At the ML-r2SCAN level, yttrium indium nitride (YIn7N8) (Cm, no. 8) shows a predicted hydrostatic deformation potential of the gap (dE_g/dlnV) of -3.37 eV.

According to ML-r2SCAN, lanthanum platinum aluminum germanide (La3Pt3AlGe2) (P-62m, no. 189) has a width of the hyperbolic region of 0.000 eV.